Machine-learning estimates for possibly hypothetical materials (not first-principles results):

formula & functional & remark & separation work [J/m2] \\
\hline
Pnma Cr3C(011) on R-3m Al4C3(0001) & ML-r2SCAN+rVV10 & this method failed a lab check & 2.6 \\
TiC(100) [Fm-3m]/NbAs(103) [I4$_1$md] stack & ML-r2SCAN+rVV10 & this method failed a lab check & 1.5 \\
ScPt(111) [Pm-3m]/Ag$_2$MoO$_4$(111) [Fd-3m] stack & ML-r2SCAN+rVV10 & this method failed a lab check & 3.1 \\
C2/c CaGa4O7(100) on Fm-3m BaSe(100) & ML-r2SCAN+rVV10 & this method failed a lab check & 1.2 \\
Pm-3m HoHg(110) on I4/mmm La2O2Te(101) & ML-r2SCAN+rVV10 & this method failed a lab check & 1.1 \\
CdF$_2$(111) [Fm-3m]/Bi$_4$O$_7$(010) [P-1] stack & ML-r2SCAN+rVV10 & this method failed a lab check & 0.4 \\
KF(100) [Fm-3m]/CuGaSe$_2$(103) [I-42d] stack & ML-r2SCAN+rVV10 & this method failed a lab check & 0.3 \\
Sr$_3$Sn$_2$O$_7$(100) [Cmcm]/TiN(100) [Fm-3m] stack & ML-r2SCAN+rVV10 & this method failed a lab check & 1.2 \\